Neural-network predictions for materials that may not exist (not simulated directly)

With ML-DFT-r2SCAN, we obtain for Bi3AsO7 (P-1) an electron band mass of 0.78 mₑ.